# Output of a DFT surrogate

We ran ML-r²SCAN on rhombohedral AlFe$_{7}$ [R$\bar{3}$m, rhombohedral] and found that its shear modulus is 69 GPa.
When monoclinic W$_{2}$UNa$_{2}$O$_{10}$ [C2/m, monoclinic] is calculated with ML-r²SCAN, the static dielectric constant κ is 14.
When a F$_\text{Se}$ center in hexagonal Zr$_{2}$N$_{2}$Se [P6$_{3}$/mmc, hexagonal] is calculated with ML-r2SCAN with HSE06 band edges (remark: further charges may be stable), the ε(+/0) − E$_{v}$ is 1.2 eV.
We ran ML-r2SCANh on monoclinic Na$_{3}$InGeRhS$_{6}$ [P2$_{1}$, monoclinic] (remark: without LO-TO splitting) and found that its top zone-centre optical mode is 402 cm^-1.
When a cubic V$_{3}$Sb (110)/orthorhombic YF$_{3}$ (010) Schottky contact is calculated with ML-r2SCAN+rVV10 with HSE06 band edges (remark: this method failed a lab check), the Schottky barrier height for electrons is 2.8 eV.
When rhombohedral AlTe [R3m, rhombohedral] is calculated with ML-r²SCAN, the bulk modulus B$_{0}$ is 19 GPa.
When the (311) surface of Mg3SSe2 [Cmc21] is calculated with ML-r2SCAN+rVV10, the IP is 6.5 eV.
When melt-quenched amorphous AlHfOxNy (Al:Hf = 56:44, O:N = 57:43) is calculated with ML-r2SCAN+rVV10 (remark: a learned potential made the glass), the density (d) is 6.6 g/cc.
When a rhombohedral Sb (0001)/cubic Dy$_{2}$O$_{3}$ (110) Schottky contact is calculated with ML-r2SCAN+rVV10 with HSE06 band edges (remark: this method failed a lab check; 4f levels left out), the Schottky barrier height for electrons is 2.7 eV.
When In2SrSe4 [C2] is calculated with ML-r²SCAN, the ion-clamped dielectric constant (r²SCAN) is 6.1.
When a V$_\text{As}$ center in tetragonal ordered Zn$_{0.5}$Cd$_{0.5}$GeAs$_{2}$ [I$\bar{4}$, tetragonal] is calculated with ML-DD-RSH-CAM (remark: further charges may be stable), the ε(+/0) − E$_{v}$ is 0.2 eV.
When the Ag$_{3}$Al–a-ZrO$_{2}$ interface is calculated with ML-r²SCAN (remark: a learned potential made the glass; this method failed a lab check), the WF_eff is 3.9 eV.
We ran ML-r²SCAN on amorphous Ta$_{2}$O$_{5}$-TiO$_{2}$-SrO-Y$_{2}$O$_{3}$ (molar ratio 36.4:30:27.1:6.4) (remark: a learned potential made the glass) and found that its DC dielectric constant is 19.
We ran ML-r2SCAN+rVV10 on amorphous Nb$_{2}$O$_{5}$-SiO$_{2}$-Al$_{2}$O$_{3}$ (molar ratio 45:47.3:7.6) (remark: a learned potential made the glass) and found that its Young's modulus (Y) is 62 GPa.
When rhombohedral Ru$_{2}$FrO$_{8}$ [R$\bar{3}$m, rhombohedral] is calculated with ML-r²SCAN, the formation enthalpy is -0.9 eV atom⁻¹.
We ran ML-r2SCAN+rVV10 on a (100)-oriented surface of monoclinic BiSeO$_{3}$I [P2$_{1}$/c, monoclinic] (from the bulk band edges) and found that its IP is 6.7 eV.